Rough figures, taken from calculations and perturbed at random

compound & symmetry & system & theory & remark & result \\
\hline
silicon & - & pair made of a substitutional Sn dopant and a substitutional Se dopant & approximate HSE & - & binding energy (neutral defects, > 0 is attractive) 0.47 eV \\
rhombohedral LAO & - & pair made of Si substituting for Al and Ca substituting for La & approximate HSE & - & binding energy (Ca$_\text{La}$ (q = 0) + Si$_\text{Al}$ (q = +1) -> (Ca$_\text{La}$–Si$_\text{Al}$) (q = +1), > 0 is attractive) 0.3 eV \\
monoclinic hafnia & No. 14 & pair made of Zr substituting for Hf and S substituting for O & approximate HSE & - & binding energy (Fermi energy at the conduction band edge, > 0 is attractive) 0.2 eV \\
β-gallium(III) oxide & - & pair made of H in an interstitial position and Sn substituting for Ga & approximate HSE & - & binding energy (Sn$_\text{Ga}$ (q = +1) + H$_\text{i}$ (q = +1) -> (Sn$_\text{Ga}$–H$_\text{i}$) (q = +2), > 0 is attractive) -0.29 eV \\
germanium & - & pair made of a substitutional Sb dopant and a substitutional Sb dopant & approximate HSE & - & binding energy (Sb$_\text{Ge}$ (q = +1) + Sb$_\text{Ge}$ (q = +1) + 2 e⁻ -> (Sb$_\text{Ge}$–Sb$_\text{Ge}$) (q = 0), > 0 is attractive) -0.07 eV \\
alpha-quartz SiO2 & P3221 & Ge on Si's site next to interstitial Na & approximate HSE & - & binding energy (neutral defects, > 0 is attractive) 1.83 eV \\
romarchite (stannous oxide) & - & pair made of N substituting for O and N substituting for O & approximate HSE & - & binding energy (N$_\text{O}$ (q = -1) + N$_\text{O}$ (q = -1) -> (N$_\text{O}$–N$_\text{O}$) (q = -2), > 0 is attractive) -0.43 eV \\
CuAu-I ordered In$_{0.5}$Ga$_{0.5}$As & - & pair made of an In vacancy and Si substituting for In, ordered alloy & approximate HSE & v_In can rearrange into a lower defect & binding energy (Si$_\text{In}$ (q = +1) + V$_\text{In}$ (q = -1) -> (Si$_\text{In}$–V$_\text{In}$) (q = 0), > 0 is attractive) -0.01 eV \\